Machine-learning estimates for possibly hypothetical materials.

| compound | space group | theory | electronic contribution to the dielectric constant |
|---|---|---|---|
| BaYAuSeS2 | Cmcm, No. 63 | ML-r2SCAN and r2SCAN+rVV10 | 6.6 |